{"compound": "Ba2SnTe3", "space_group": "Cmc21, No. 36", "method": "ML-r²SCAN", "r²SCAN energy gap without spin-orbit interaction [eV]": 1.45}
{"compound": "CsK8Tl7SeS7", "space_group": "Pmmm", "method": "ML-r²SCAN", "r²SCAN energy gap without spin-orbit interaction [eV]": 1.38}